Rough figures, taken from calculations and perturbed at random.

For the upper limit on E$_{mig}$ for 3D diffusion of C$_{i}$ diffusion in polar orthorhombic hafnia (charge state -2), approximate r2SCAN meta-GGA yields 2.27 eV.
If approximate r2SCAN meta-GGA is used for Na$_{i}$ diffusion in ordered ferroelectric Hf$_{0.5}$Zr$_{0.5}$O$_{2}$ (charge state +1), the resulting upper bound on the migration barrier in the (0 1 0) plane is about 2.62 eV.
The predicted upper limit on E$_{mig}$ for 3D diffusion for Mo$_{i}$ diffusion in rutile germania (charge state +5, unpaired electrons: 1) (remark: r2SCAN's barrier changed by +0.49 eV from the smaller supercell to the larger, so it may not be converged in the cell's size), using approximate r2SCAN meta-GGA, is about 2.82 eV.
For the upper bound on the migration barrier in the (1 0 0) plane of diffusion of Hf-site Al via Hf vacancies in monoclinic hafnia (charge state -5) (remark: The guest and the vacancy have formal charges of one sign, so they may repel, and be kept together only by the definition), approximate r2SCAN meta-GGA yields about 2.3 eV.
With approximate r2SCAN meta-GGA, the upper limit on E$_{mig}$ for 3D diffusion for Ru$_{i}$ diffusion in corundum aluminum oxide (charge state +1, unpaired electrons: 1) is about 2.6 eV.
For a system consisting of Ti migration by the interstitial mechanism in BeO (P63mc, wurtzite, charge +4) (remark: In r2SCAN another form that isn't compact lies up to 0.1 eV below the one that the barrier counts from), the approximate r2SCAN meta-GGA upper limit on E$_{mig}$ for 3D diffusion is about 2.7 eV.
For vanadium migration by the vacancy mechanism in TiSi2 (Fddd, C54, on Ti's site, paired with a vacancy of Ti), we find the approximate r2SCAN meta-GGA upper limit on E$_{mig}$ for 3D diffusion to be about 4.72 eV.
We report the approximate r2SCAN meta-GGA upper limit on E$_{mig}$ for 3D diffusion for Ge$_{i}$ diffusion in 4H-silicon carbide (charge state 0) as 2.46 eV.
Using approximate r2SCAN meta-GGA, we find that the upper limit on E$_{mig}$ for 3D diffusion for Ga$_{i}$ diffusion in 4H-silicon carbide (charge state +1) is about 2.49 eV.
The value we adopt for the approximate r2SCAN meta-GGA upper limit on E$_{mig}$ for 3D diffusion of La$_{i}$ diffusion in α-quartz germania (charge state +3) is about 1.7 eV.
In the approximate r2SCAN meta-GGA description of H$_{i}$ diffusion in monoclinic hafnia (charge state -1) (remark: The r2SCAN search in the smaller supercell gave a path whose top lies 0.5 eV above this path's highest saddle in that same cell), the upper limit on E$_{mig}$ for 3D diffusion is about 2.0 eV.
For Mg migration by the vacancy mechanism in La2O3 (P-3m1, hexagonal, on La's site, paired with a vacancy of La, charge -4) (remark: The guest and the vacancy have formal charges of one sign, so they may repel, and be kept together only by the definition), the approximate r2SCAN meta-GGA upper limit on E$_{mig}$ for 3D diffusion is about 1.43 eV.
If you need the upper limit on E$_{mig}$ for 3D diffusion for Ca$_{i}$ diffusion in α-quartz germania (charge state +2), approximate r2SCAN meta-GGA gives 2.0 eV.
Within approximate r2SCAN meta-GGA, the upper bound on the migration barrier in the (0 1 0) plane for W$_{i}$ diffusion in polar orthorhombic hafnia (charge state +6) comes to about 2.9 eV.
With exchange and correlation described by approximate r2SCAN meta-GGA, the upper bound on the migration barrier in the (0 1 0) plane for Al$_{i}$ diffusion in orthorhombic disilicon dinitride oxide (charge state +1) is 2.4 eV.
For a system consisting of In$_{i}$ diffusion in θ-aluminum oxide (charge state +1), the approximate r2SCAN meta-GGA upper bound on the migration barrier in the (1 0 0) plane is 2.75 eV.
With exchange and correlation described by approximate r2SCAN meta-GGA, the upper bound on the migration barrier in the (2 0 $\bar{1}$) plane for Pd$_{i}$ diffusion in θ-aluminum oxide (charge state 0) is 2.51 eV.
Q: What is the approximate r2SCAN meta-GGA upper bound on the migration barrier in the (1 0 0) plane for diffusion of Zr-site Ge via Zr vacancies in monoclinic zirconium dioxide (charge state -4)? A: about 2.46 eV.
